β-Al0.25In0.25Ga1.5O3–β-Al0.75Ga1.25O3 heterointerface (substrate: β-Al0.75In0.5Ga0.75O3(−201)) by an ML model of a dielectric-dependent hybrid + SOC (remark: this method failed a lab check) -> electron barrier from the first layer into the second 0.38 eV
SrHf0.5Ti0.5O3–SrSn0.75Ti0.25O3 heterointerface (substrate: PrScO3(001)) by an ML model of a dielectric-dependent hybrid + SOC (remark: this method failed a lab check) -> electron barrier from the first layer into the second 0.16 eV